# Values estimated by a neural network (not simulated directly)

ML-r2SCAN+rVV10 with HSE06 band edges run on fcc Rh(100)/CdSb-type ZnAs(100) Schottky contact (remark: this method failed a lab check) finished: hole injection barrier = 0.18 eV
ML-r2SCAN+rVV10 with HSE06 band edges run on Im-3m Cr(100) on R-3c Ga2O3(01-12) (remark: this method failed a lab check) finished: hole injection barrier = 3.98 eV
ML-r2SCAN+rVV10 with HSE06 band edges run on Pm-3m ErMg(100) on P6322 SrTa4O11(11-20) (remark: this method failed a lab check; 4f levels left out) finished: hole injection barrier = 4.33 eV
ML-r2SCAN+rVV10 with HSE06 band edges run on L10 NbIr(101)/orthorhombic PbZrO3(001) Schottky contact (remark: this method failed a lab check) finished: hole injection barrier = 3.08 eV
ML-r2SCAN+rVV10 with HSE06 band edges run on hexagonal Zr(10-11)/γ-Li3PO4(100) Schottky contact (remark: this method failed a lab check) finished: hole injection barrier = 5.62 eV
ML-r2SCAN+rVV10 with HSE06 band edges run on tetragonal Ta2B(001)/zinc-blende AlSb(110) Schottky contact (remark: this method failed a lab check) finished: hole injection barrier = 0.68 eV
ML-r2SCAN+rVV10 with HSE06 band edges run on cubic TiIr3(110)/orthorhombic LaYO3(100) Schottky contact (remark: this method failed a lab check) finished: hole injection barrier = 3.37 eV
ML-r2SCAN+rVV10 with HSE06 band edges run on P63/mmc Nb4AlC3(0001) on P21 HfZrO4(001) [ferroelectric hafnia (100)] (remark: this method failed a lab check) finished: hole injection barrier = 4.40 eV
ML-r2SCAN+rVV10 with HSE06 band edges run on rhombohedral Bi(0001)/orthorhombic antiperovskite Ba3GeO(010) Schottky contact (remark: this method failed a lab check) finished: hole injection barrier = -0.05 eV
ML-r2SCAN+rVV10 with HSE06 band edges run on Pm-3m BaNbO3(110) on Fd-3m Ge(100) (remark: this method failed a lab check) finished: hole injection barrier = -0.03 eV
ML-r2SCAN+rVV10 with HSE06 band edges run on cubic NiAl(110)/M'-GdTaO4(010) Schottky contact (remark: this method failed a lab check; 4f levels left out) finished: hole injection barrier = 4.70 eV
ML-r2SCAN+rVV10 with HSE06 band edges run on P63/mmc Ti2InN(0001) on Cmcm Gd3NbO7(111), fit 2 (remark: this method failed a lab check; 4f levels left out) finished: hole injection barrier = 3.71 eV
ML-r2SCAN+rVV10 with HSE06 band edges run on tetragonal MnAl(001)/tetragonal LaOCl(001) Schottky contact (remark: this method failed a lab check) finished: hole injection barrier = 4.41 eV
ML-r2SCAN+rVV10 with HSE06 band edges run on cubic LuMg(110)/orthorhombic MoO3(100) Schottky contact (remark: this method failed a lab check) finished: hole injection barrier = 3.02 eV
ML-r2SCAN+rVV10 with HSE06 band edges run on cubic YB6(110)/monoclinic HfO2(111) Schottky contact (remark: this method failed a lab check) finished: hole injection barrier = 4.28 eV
ML-r2SCAN+rVV10 with HSE06 band edges run on Pmmn Cu3Al(001) on R3m MoS2(0001) (remark: this method failed a lab check) finished: hole injection barrier = 0.88 eV
ML-r2SCAN+rVV10 with HSE06 band edges run on rock-salt ErAs(100)/chalcopyrite CuAlTe2(001) Schottky contact (remark: this method failed a lab check; 4f levels left out) finished: hole injection barrier = 0.92 eV
ML-r2SCAN+rVV10 with HSE06 band edges run on cubic LaPt2(110)/rock-salt NdN(100) Schottky contact (remark: this method failed a lab check; 4f levels left out) finished: hole injection barrier = 0.81 eV
ML-r2SCAN+rVV10 with HSE06 band edges run on cubic YPt3(100)/tetragonal ZnGeAs2(110) Schottky contact (remark: this method failed a lab check) finished: hole injection barrier = 0.39 eV
ML-r2SCAN+rVV10 with HSE06 band edges run on tetragonal TiAlN2(001) [rock salt (100)]/triclinic HfZrO4(001) [baddeleyite (001)] Schottky contact (remark: this method failed a lab check) finished: hole injection barrier = 4.66 eV
ML-r2SCAN+rVV10 with HSE06 band edges run on tetragonal TaAs(001)/trigonal MgBr2(0001) Schottky contact (remark: this method failed a lab check) finished: hole injection barrier = 4.79 eV
ML-r2SCAN+rVV10 with HSE06 band edges run on Pm-3m Ni3Ge(111) on Pnma Sr2Si(100) (remark: this method failed a lab check) finished: hole injection barrier = 0.49 eV
ML-r2SCAN+rVV10 with HSE06 band edges run on fcc Pt(100)/cubic CsPbF3(100) Schottky contact (remark: this method failed a lab check) finished: hole injection barrier = 0.30 eV
ML-r2SCAN+rVV10 with HSE06 band edges run on P42/mnm RuO2(110) on Pnnm FeP2(001) (remark: this method failed a lab check) finished: hole injection barrier = 0.87 eV